A machine-learned model estimated all of the following values to approximate the stated functional; they are not calculations or measurements. Some random noise has been added.

For the interstitial trapping energy of a single N interstitial held at a single Te4V defect in diamond cubic Si (remark: all defects neutral), surrogate HSE06 hybrid DFT yields about 1.3 eV.
For a N–Mo defect pair (NGe–MoGe) in germanium (Ge), we find the surrogate HSE06 hybrid DFT binding energy E_b (positive = bound) for neutral defects to be 1.85 eV.
The surrogate HSE06 hybrid DFT Eb for neutral pair from neutral constituents (positive = bound) for the Al interstitial complexed with the Au interstitial in diamond-cubic germanium is 1.78 eV.
In this work, the binding energy (positive if they attract) (between neutral defects) for B on Si's site next to S on Si's site in zinc-blende SiGe (F-43m, an ordered alloy) at the surrogate HSE06 hybrid DFT level is about 1.7 eV.
With exchange and correlation described by surrogate HSE06 hybrid DFT, the cluster binding energy (isolated neutral vacancy and dopants minus the neutral cluster) for the dopant-decorated vacancy S2C2V in diamond cubic Si (Fd-3m) is 7.1 eV.
The Eb (positive = bound) for neutral defects that surrogate HSE06 hybrid DFT assigns to the Ni_Ge-Cr_Ge associate in α-Ge is 0.36 eV.
According to surrogate HSE06 hybrid DFT, the binding energy (positive if they attract) (between neutral defects) for interstitial Al next to interstitial Al in diamond-cubic Ge (Fd-3m) equals 1.2 eV.
Going by surrogate HSE06 hybrid DFT, the binding energy (positive if they attract) (between neutral defects) for $\mathrm{Mg_{Ge}}$-$\mathrm{Se_{Ge}}$ in diamond-cubic germanium should be 2.8 eV.
For a system consisting of the Ga3SiV complex in α-Ge, the surrogate HSE06 hybrid DFT total neutral-cluster binding energy is 1.57 eV.
We report the surrogate HSE06 hybrid DFT pairing energy for neutral defects (positive = bound) for Pd on a lattice site neighboring interstitial Li in silicon (Si) as 1.6 eV.
With surrogate HSE06 hybrid DFT, the total binding energy for a complex of one vacancy and one Al and three Te on adjoining lattice sites in diamond cubic Si (Fd-3m) (remark: all defects neutral) is 9.5 eV.
In surrogate HSE06 hybrid DFT, the attachment energy (one extra neutral interstitial joining a neutral cluster, positive if bound) associated with the F interstitial added to a vacancy whose nearest neighbours include two Zn in diamond cubic Si is about 2.91 eV.
